Output of a DFT surrogate (not first-principles results):

## DyZrTi3B2Ir3C2 (P-43m)
ML-r²SCAN results
−ε1/ε2 at 633 nm: 0.0

## YPtZn4 (P-6m2)
ML-r²SCAN results
−ε1/ε2 at 633 nm: 0.6

## CaMnPt6Al2 (I4/mmm)
ML-r²SCAN results
−ε1/ε2 at 633 nm: 0.1

## Y2Rh5S4 (Fmmm)
ML-r²SCAN results
−ε1/ε2 at 633 nm: 0.1